rhombohedral Bi2SrTe4 in R-3m was studied in ML-DFT (r2SCAN), where its optical dielectric constant calculated with r2SCAN equals 13.8.

Within ML-hybrid DFT (HSE06), orthorhombic GaZnPoCl3 in Pnnm is found to have an electronic contribution to the dielectric constant of 4.08.

orthorhombic Mg2Ba2OTe2F2 in Cmm2 was studied in ML-r2SCAN and HSE06, where its electronic contribution to the dielectric constant equals 4.46.

hexagonal lithium cobaltate (LiCoO2) in P63/mmc was studied in ML-r2SCAN+U, where its electronic contribution to the dielectric constant equals 5.47.

triclinic Bi4Zn3La2O12 in P-1 was studied in ML-DFT (r2SCAN), where its optical dielectric constant calculated with r2SCAN equals 4.76.

K2NaAs2PO7 in Pmc21 was studied in ML-hybrid DFT (HSE06), where its electronic contribution to the dielectric constant equals 2.49.

orthorhombic Tl2Ca3SiF12 in Pmmm was studied in ML-DFT (r2SCAN), where its optical dielectric constant calculated with r2SCAN equals 2.45.

Na4InRh3O8 in R-3m was studied in ML-DFT (r2SCAN), where its optical dielectric constant calculated with r2SCAN equals 5.14.

tetragonal yttrium oxyfluoride (YOF) in I-4 was studied in ML-DFT (r2SCAN), where its optical dielectric constant calculated with r2SCAN equals 3.23.

Within ML-hybrid DFT (HSE06), Be2ReO(OH)N2 in Pmn21 is found to have an electronic contribution to the dielectric constant of 6.25.

Cs15Hg(AsO4)(SO4)3Te4 in R3 was studied in ML-DFT (r2SCAN), where its optical dielectric constant calculated with r2SCAN equals 3.08.

Within ML-DFT (r2SCAN), CaGd3Ta9O28 in Fdd2 is found to have an optical dielectric constant calculated with r2SCAN of 4.78.

tetragonal Zr31SbO64 in I-4m2 was studied in ML-hybrid DFT (HSE06), where its electronic contribution to the dielectric constant equals 4.69.

triclinic NbScCa2Te2O10 in P-1 was studied in ML-PBE0, where its electronic contribution to the dielectric constant equals 3.87.

Within ML-r2SCAN and r2SCAN+rVV10, orthorhombic Ba13Ge2Se11S3 in Cmc21 is found to have an electronic contribution to the dielectric constant of 5.49.

monoclinic V2Fe4MgO12 in Cm was studied in ML-r2SCAN+U and HSE06, where its electronic contribution to the dielectric constant equals 4.72.